Machine-learning estimates, not calculations

Within ML-predicted r2SCAN+rVV10, FeAl3Si2(001) [Pbcn] on top of CrB(010) [Cmcm] is found to have a work of separation of 5.1 J/m².
Al(100) [Fm-3m] on top of Sr3SnO(110) [Pm-3m] was studied in ML-predicted r2SCAN+rVV10, where its work of separation equals 1 J/m².
VTc(100) [Pm-3m] on top of BaS(100) [Fm-3m] was studied in ML-predicted r2SCAN+rVV10 (remark: this method failed a lab check: work of separation), where its work of separation equals 1.5 J/m².
Within ML-predicted r2SCAN+rVV10, MnIr(101) [P4/mmm] on top of CrB4(001) [Pnnm] is found to have a work of separation of 4.5 J/m².
Within ML-predicted r2SCAN+rVV10, Zr5Ge3(0001) [P63/mcm] on top of NbAu2(10-10) [P6/mmm] is found to have a work of separation of 4 J/m².
Nb3Ge(100) [Pm-3n] on top of Li(110) [Im-3m] was studied in ML-predicted r2SCAN+rVV10, where its work of separation equals 2.1 J/m².
CoGe2(111) [Cmce] on top of VIr3(100) [Pm-3m] was studied in ML-predicted r2SCAN+rVV10, where its work of separation equals 4.8 J/m².
a TiN(001) coating on K2NiF4-type Sr2TiO4(001) was studied in ML-predicted r2SCAN+rVV10 (remark: this method failed a lab check: a work of adhesion's change between two substrates), where its work of separation equals 0.9 J/m².
Within ML-predicted r2SCAN+rVV10, K2Pt(110) [Fm-3m] on top of AlP(110) [F-43m] is found to have a work of separation of 1.1 J/m².
Within ML-predicted r2SCAN+rVV10, Ni3Se2(10-11) [R32] on top of TaRu(110) [P4/mmm] is found to have a work of separation of 2.9 J/m².
Within ML-predicted r2SCAN+rVV10, ScTe(10-13) [P63/mmc] on top of PtTe2(0001) [P-3m1] is found to have a work of separation of 1.3 J/m².
Within ML-predicted r2SCAN+rVV10, Ti5Al2C3(0001) [R-3m] on top of Sr3SnO(100) [Pm-3m] is found to have a work of separation of 2.1 J/m².